Estimates, from a fitted model

# ML-estimated lattice constant a [ångströms]
cubic TiMnAlRh (space group F-43m, #216) 6.33
trigonal Zr0.987Hf0.013TeSe (space group P-3m1, #164) 3.849
EuV (space group Pm-3m) 4.204
cubic Si0.9Ge0.1C (space group F-43m, #216) 5.124
LaOs4In12 (space group Im-3) 9.47
Mg2ZnP2 (space group P-3m1) 4.145
hexagonal Ba0.93Ce0.08AgSb (space group P63/mmc, #194) 4.867
hexagonal CuDyGe (space group P63mc, #186) 4.244
CeCdCuAs2 (space group P-3m1) 4.229
tetragonal YbMnSbO (space group P4/nmm, #129) 4.034
hexagonal TmSi2Fe3 (space group P6/mmm, #191) 5.476
BO2N (space group F-43m) 6.251
tetragonal Ce2CoN8 (space group P4/mmm, #123) 6.67
hexagonal Hg3PO4I (space group P63mc, #186) 7.61
rhombohedral Ca3As6H6N2O24 (space group R-3c, #167) 9.66
tetragonal La2Be2SiO7 (space group P-421m, #113) 7.84
Ge0.995Zr0.005Te (space group R3m) 4.247
cubic PPtS (space group P213, #198) 6.003
cubic Zr0.87Sc0.13N (space group Fm-3m, #225) 5.514
hexagonal Ba6Sm2Ge3 (space group P-62m, #189) 8.63
tetragonal Ho0.06Lu0.94B2C2 (space group P4/mbm, #127) 5.638
PrInPd (space group P-62m) 7.72
Bi2B6Pd21 (space group Fm-3m) 7.60
rhombohedral LuAu3P7 (space group R-3c, #167) 6.168
rhombohedral Rb7TaSe6O24 (space group R-3, #148) 9.24
cubic Pr5O24 (space group I-43m, #217) 8.23
trigonal YZnAgP2 (space group P-3m1, #164) 4.055
cubic Yb4RuAg (space group F-43m, #216) 11.36
hexagonal Ti3Rh2Ge3 (space group P-62m, #189) 7.36
tetragonal NaReO2F4 (space group P-421m, #113) 5.949
cubic Gd2CdS4 (space group Fd-3m, #227) 11.29
tetragonal Ba6Mg6Tl5Fe9O29 (space group P4/mmm, #123) 4.317